CoSi2(110)–1L GaSe interface; ML-r2SCAN+rVV10 with HSE06 band edges (remark: this method failed a lab check); n-type Schottky barrier height: 1.0 eV
Ti2CCl2–1L SnS2 interface; ML-r2SCAN+rVV10 with HSE06 band edges (remark: this method failed a lab check); n-type Schottky barrier height: 0.3 eV
As(01-12)–1L ZrSe2 interface; ML-r2SCAN+rVV10 with HSE06 band edges (remark: this method failed a lab check); n-type Schottky barrier height: 0.2 eV
Ti(10-10)–1L MoTe2 interface; ML-r2SCAN+rVV10 with HSE06 band edges (remark: this method failed a lab check); n-type Schottky barrier height: 0.8 eV
PdBi2–1L ZrS3 interface; ML-r2SCAN+rVV10 with HSE06 band edges (remark: this method failed a lab check); n-type Schottky barrier height: 0.1 eV
Zn(10-10)–1L α-In2Se3 (octahedral In down) interface; ML-r2SCAN+rVV10 with HSE06 band edges (remark: this method failed a lab check); n-type Schottky barrier height: -0.5 eV
monolayer antimonene on Co(10-10); ML-r2SCAN+rVV10 with HSE06 band edges (remark: this method failed a lab check); n-type Schottky barrier height: 0.9 eV
Re(10-10)–1L arsenene interface; ML-r2SCAN+rVV10 with HSE06 band edges (remark: this method failed a lab check); n-type Schottky barrier height: 1.0 eV
ZrSiTe–1L GeS interface; ML-r2SCAN+rVV10 with HSE06 band edges (remark: this method failed a lab check); n-type Schottky barrier height: 1.7 eV
RuAl(110)–1L h-BN interface; ML-r2SCAN+rVV10 with HSE06 band edges (remark: this method failed a lab check); n-type Schottky barrier height: 3.0 eV
HfTe2–1L MoTe2 interface; ML-r2SCAN+rVV10 with HSE06 band edges (remark: this method failed a lab check); n-type Schottky barrier height: 1.1 eV
Td-MoTe2–1L WSi2N4 interface; ML-r2SCAN+rVV10 with HSE06 band edges (remark: this method failed a lab check); n-type Schottky barrier height: 1.7 eV